Machine-learning estimates, not calculations

Formula; Method; Remark; Work of separation [J/m²]
P4/mcc NbTe4(110) on P4/mmm NbIr(100); ML-r2SCAN+rVV10; -; 2.46
TaN (101̄1) [P6̄m2] on NbPd₃ (101) [I4/mmm]; ML-r2SCAN+rVV10; -; 4.43
Ti₆Ge₅ (110) [Ibam] on ZrNi₃ (0001) [P6₃/mmc]; ML-r2SCAN+rVV10; -; 3.76
TiRu (100) [Pm3̄m] on TlBiS₂ (0001) [R3̄m]; ML-r2SCAN+rVV10; this method failed a lab check: work of separation; 1.08
NiAl (110) bonded to YTaO₄ (010); ML-r2SCAN+rVV10; this method failed a lab check: a work of adhesion's change between two substrates; 0.68
Pd (001) bonded to MgB₂ (101̄1); ML-r2SCAN+rVV10; this method has passed no lab check, and failed one on pairs that react; 3.86
NdSe (100) [Fm3̄m] on SrAs (101̄0) [P6̄2m]; ML-r2SCAN+rVV10; this method failed a lab check: work of separation; 0.99
Co (0001) bonded to TiAl-terminated Ti₃AlN (111); ML-r2SCAN+rVV10; this method has passed no lab check, and failed one on pairs that react; 4.76
LaPd₃ (110) [Pm3̄m] on LaPb₃ (110) [Pm3̄m]; ML-r2SCAN+rVV10; -; 2.31
Fm-3m VN(100) on Pnma PdGe(011); ML-r2SCAN+rVV10; -; 1.37
Im-3m Nb(110) on Pm-3m ErMg(110); ML-r2SCAN+rVV10; -; 2.94
Fm-3m TiN(100) on P21/c NdPO4(001); ML-r2SCAN+rVV10; this method failed a lab check: work of separation; 1.23
CuRhO₂ (101̄1) [R3̄m] on Ga₂O₃ (100) [C2/m]; ML-r2SCAN+rVV10; -; 1.36
YGe (001) [Cmcm] on BeAl₂O₄ (100) [Pnma]; ML-r2SCAN+rVV10; this method failed a lab check: work of separation; 2.31
Fm-3m Au(111) on Pnma TiSi(210); ML-r2SCAN+rVV10; -; 2.25
Ni₃B (011) [Pnma] on Ru (101̄1) [P6₃/mmc]; ML-r2SCAN+rVV10; -; 4.77
Sb (0001) [R3̄m] on ZrSi₂ (021) [Cmcm]; ML-r2SCAN+rVV10; -; 0.8
R-3m Bi(0001) on R-3 CaSnF6(01-12); ML-r2SCAN+rVV10; this method failed a lab check: work of separation; 0.3
Fm-3m AcH2(111) on R-3 SbI3(01-12); ML-r2SCAN+rVV10; this method failed a lab check: work of separation; 1.67
NiB (010) [Cmcm] on ZnSe (110) [F4̄3m]; ML-r2SCAN+rVV10; this method failed a lab check: work of separation; 0.78
ZrNi₃ (101̄0) [P6₃/mmc] on CaWO₄ (101) [I4₁/a]; ML-r2SCAN+rVV10; this method failed a lab check: work of separation; 1.18
P63/mmc Ti2AlN(0001) on P-6m2 NbN(10-10); ML-r2SCAN+rVV10; -; 4.94
Pm-3m TbZn(110) on Pnma HfSi(210); ML-r2SCAN+rVV10; -; 2.44
YB₁₂ (110) [Fm3̄m] on Na₂O (110) [Fm3̄m]; ML-r2SCAN+rVV10; this method failed a lab check: work of separation; 2.25